At the ML-r2SCAN+U level, monoclinic ZrNiCe₂O₆ (Cc) (remark: without LO-TO splitting) shows a maximum zone-center phonon frequency (no LO-TO splitting) of 667 1/cm.

According to ML-DFT-r2SCAN, monoclinic Cs₂AuPO₄ (P2/m) (remark: without LO-TO splitting) has a maximum zone-center phonon frequency (no LO-TO splitting) of 1114 1/cm.